## Cs₂In₂CeTe₄ [No. 12]
ML-r2SCAN+rVV10 results
hole mass: 1.7 m0

## largely disordered WRe/Al₂O₃ interface, with 4.5 O/nm² at the interface
ML-DFT (r2SCAN) results
remark: a learned potential made the glass
work of adhesion Wad for rigid separation: 2.1 J/m2

## GeB₃O₆ [No. 14]
ML-DFT (r2SCAN) results
predicted E_gap: 4.9 eV

## amorphous Si56Mg40Ti4 oxide
ML-hybrid DFT (HSE06) results
remark: a learned potential made the glass
predicted electronic gap counting tail states: 4.7 eV

## Na₃SrAlSi₂O₈ [No. 2]
ML-DFT (r2SCAN) results
shear modulus of elasticity: 39 GPa

## 2L-CuBiP₂Se₆
ML-r2SCAN+rVV10 results
remark: this method failed a lab check
energy per unit area required to separate the layers: 0.27 J/m2

## VIr₃ contact on AlP(001)
ML-DFT (r2SCAN) results
interfacial energy γ: 1.0 J/m2

## BeZnSi₂As₄ [No. 82], gold on the zinc site (Au_Zn), optimal growth conditions for forming the defect
ML-r2SCAN with HSE06 band edges results
remark: further charges may be stable
formation energy ΔEf with the Fermi level at the center of the bandgap: 0.7 eV

## Y₃ZrAl₂ [No. 42]
ML-DFT (r2SCAN) results
enthalpy of formation: -0.3 eV/atom

## Sr₀.₆Ti₀.₄O₁.₄ on top of 4H-SiC
ML-r2SCAN with hybrid band edges results
remark: a learned potential made the glass; this method failed a lab check
electron barrier from 4H-SiC into Sr₀.₆Ti₀.₄O₁.₄: 0.1 eV

## CdSnOF4 [P1], at 300 K
ML-DFT (r2SCAN) results
lattice thermal conductivity κl in the absence of isotopic disorder: 2.0 W/m-K

## MnGaO₃ [No. 73], temp. 300 K
ML-DFT (r2SCAN) results
lattice thermal conductivity κl in the absence of isotopic disorder: 12 W/m-K

## Pb₂CdO₂Br₂ [No. 12], temp. 300 K
ML-r2SCAN+rVV10 results
lattice thermal conductivity κl in the absence of isotopic disorder: 2.0 W/m-K

## KMnO₄ [No. 62], (001) slab, from the bulk band edges
ML-hybrid DFT (HSE06) results
IP: 8.7 eV

## amorphous Sb₅₅Te₆Se₃₉
ML-r2SCAN with HSE06's shift results
remark: a learned potential made the glass; this method failed a lab check
predicted optical gap E_opt from Tauc extrapolation: 0.6 eV

## RbMoSbO₆ [No. 46]
ML-DD-RSH-CAM with spin-orbit coupling results
predicted E_gap: 5.4 eV

## Ba₄TiSiGe₄P₈ [No. 2]
ML-hybrid DFT (HSE06) results
ion-clamped dielectric constant: 10

## KCaAsO₄ [No. 63]
ML-DD-RSH-CAM with spin-orbit coupling results
predicted E_gap: 8.3 eV

## C₂H₆ClN₅ [No. 19]
ML-r2SCAN+rVV10 results
predicted E_gap: 4.7 eV

## Ca₂HgN [No. 194], (101̄3) slab
ML-DFT (r2SCAN) results
E_vac − EF: 2.7 eV

## amorphous Al35Mg29Si25La11 oxide
ML-hybrid DFT (HSE06) results
remark: a learned potential made the glass
predicted electronic gap counting tail states: 5.4 eV

## amorphous Ge₁₃Si₁₀As₂₃Te₃₉Se₁₅
ML-r2SCAN+D3 results
remark: a learned potential made the glass
ΔEf: 0.0 eV/atom

## amorphous W₃₇C₂₆N₂₄H₁₃ (2.176 g/cm3)
ML-DFT (r2SCAN) results
remark: a learned potential made the glass
static dielectric constant ε0: 14

## NiAl(110)/Ta₃N₅(011)
ML-r2SCAN+rVV10 with HSE06 band edges results
n-type Schottky barrier height: 0.2 eV

## Ca₃MnO₄ [No. 12]
ML-r2SCAN and HSE06 results
static dielectric constant κ: 19

## KMnCl₂F [No. 123]
ML-r2SCAN+U and HSE06 results
ion-clamped dielectric constant: 2.7

## HoMnAl [No. 74], (011) slab
ML-DFT (r2SCAN) results
DFT-r2SCAN adsorption energy of atomic sulfur: -3.3 eV

## amorphous Al42Zr31Si27 oxynitride with 33% N
ML-r2SCAN with HSE06's shift results
remark: a learned potential made the glass; this method failed a lab check
predicted optical gap E_opt from Tauc extrapolation: 4.0 eV

## La3AuZrSe7 [P63]
ML-DFT (r2SCAN) results
bulk modulus: 56 GPa

## ZnAl₂SiN₄ [No. 121]
an ML model of an optimally tuned hybrid with spin-orbit coupling results
predicted E_gap: 5.3 eV

## Rb₂CeScS₄ [No. 10]
ML-r2SCAN+rVV10 results
hole mass: 38 m0

## crystalline Hf₃TcN₄/HfSiO₄ interface
ML-DFT (r2SCAN) results
remark: a learned potential made the glass
work of adhesion Wad for rigid separation: 0.9 J/m2